{"formula": "Ga0.26Sb0.31Te0.43 glass", "xc": "ML-r2SCAN+D3", "remark": "a learned potential made the glass", "formation energy [eV/atom]": -0.16}
{"formula": "Si0.7La0.2Ti0.1O1.9 glass", "xc": "ML-r²SCAN", "remark": "a learned potential made the glass", "formation energy [eV/atom]": -3.10}
{"formula": "Ge0.14Te0.86 glass", "xc": "ML-r2SCAN+D3", "remark": "a learned potential made the glass", "formation energy [eV/atom]": 0.09}
{"formula": "SiLaOxNy glass (Si:La = 76:24, O:N = 68:32)", "xc": "ML-r²SCAN", "remark": "a learned potential made the glass", "formation energy [eV/atom]": -2.46}